Machine-learning estimates, not calculations

crystal & symmetry & case & theory & remark & result \\
\hline
anatase (TiO2) & - & Al on the Ti site paired with interstitial Mn & surrogate HSE06 & - & fixed-charge binding energy (q = -1) 0.24 eV \\
fluorite CaF2 & - & K_Ca-C_i pair & estimated HSE06 & - & reaction energy gain for K_Ca(-1) + C_i(+4) → K_Ca–C_i(+3) 2.53 eV \\
BN & F-43m & Na migration by the vacancy mechanism, zinc-blende, on B's site, paired with a vacancy of B, charge -5 & ML-estimated HSE06 & - & migration barrier 3.4 eV \\
zinc-blende GaAs & F-43m & nearest-neighbor pair of an O interstitial and an extra, interstitial Cr atom & ML-estimated HSE06 & - & binding energy, neutral complex from neutral partners 0.4 eV \\
beta-Si3N4 & P63/m & Sn on Si's site next to interstitial vanadium (V, which isn't a vacancy) & ML-estimated HSE06 & - & Eb for (Sn_Si-vanadium_i)[+2] formed from Sn_Si[0] + vanadium_i[+2] (> 0 is attractive) 0.18 eV \\
hexagonal La2O3 & P-3m1 & gallium replacing a lanthanum atom next to a vacant oxygen site & surrogate HSE06 & shallow levels aren't counted & ε(+1/0) referenced to the valence band edge 3.86 eV \\
4H-SiC & - & nearest-neighbor pair of Sb at a C site and O substituting for C & surrogate HSE06 & shallow levels aren't counted & thermodynamic charge transition level (+3/+1) from the valence band 1.28 eV \\
zinc-blende GaSb & F-43m & N_Sb-Sc_Ga pair & ML-predicted HSE06 & - & energy lowering upon pairing, N_Sb(0) + Sc_Ga(0) → N_Sb–Sc_Ga(0) 0.59 eV \\